Estimates, from a fitted model

For each compound: ML-estimated forbidden gap [eV]; ML-estimated bulk modulus [GPa]; ML-estimated mean atomic volume [Å³ per atom]
CsSr0.05Ba0.95AsS4 is 2.9 19.7 30
Cu2Tl2GeS4 is 1.8 42.3 22
AgIn0.4Lu0.6Se2 is 1.5 53 24
OsSi2 is 0.9 222 14.0
SrNd2Te4 is 1.4 41.0 35
AgCs2IF2 is 3.6 21.3 30
Ir2SnSe4.25Te0.75 is 0.78 67 22
In31.2Ga0.8Ir6S21 is 1.5 62 23
Cu2FeSeSnTe3 is 0.79 51 26
Re2CuDyClO6 is 1.6 93 14.3
As0.94P0.06 is 0.69 36.1 23
K7NbS6 is 2.8 20.2 30
C0.94N0.06 is 1.8 111 9.1
LiGa0.84In0.16Te2 (I-42d) is 2.0 30.6 30
Ni2OSO3 (P213) is 3.6 99 11.0
Y4Na2Ba3SiS12 is 3.1 50 24
Al2BaSe4 is 4.2 31.9 28
Sr2Ca0.2Ba0.8TeO6 is 4.1 110 15.0
Rb0.04Na0.96Br is 6.9 20.1 27
Gd0.98Ag0.0095Na0.0005B0.01AlO3 is 6.8 200 10.4
P0.9As0.1 is 0.39 27.4 19.9
Sn0.75Mn0.25Se2 is 1.1 37.4 25
BiH0.45Br0.55 (C2/m, monoclinic) is 0.78 29.6 26
Cu0.68Ag0.3Sn0.2In0.8Se2 is 1.0 51 25
TlCr1.35W0.65Se4 is 0.60 46.3 23
Fe5Sr13N3O15 is 1.1 96 15.7
Zn4K10Ge4Se17 is 2.4 21.3 28
Tl2SnAu2S4 is 2.0 24.5 25
Cd2Ir1.4Rh0.6O7 is 0.27 163 11.9
Cs10Zn6Ge4Se19 is 2.4 18.6 33
Hg3Ag6As4S12 is 2.0 33.6 22
ScErO3 is 5.9 177 12.2